Estimates, from a fitted model

# ML-estimated hardness [GPa]; ML-estimated compression modulus [GPa]; ML-estimated volume per atom [Å³]
titanium tungsten carbide (Ti₀.₂₈W₀.₇₂C) = 28.4, 370, 10.33
TaNbVMoCr = 6.0, 210, 15.58
YS1.8Se0.2 = 3.91, 80, 21.6
La₂Sn₂SbRuO₁₁ = 8.5, 150, 13.22
samarium titanium silicide (SmTiSi) = 5.2, 80, 21.1
praseodymium hydride (PrH) = 2.26, 54, 19.10
V₈Cr₁₇Ga₈Fe₁₇Co₁₇Ni₃₃ = 2.58, 180, 11.79
CoSi4Pt [Pbam] = 10.4, 170, 14.07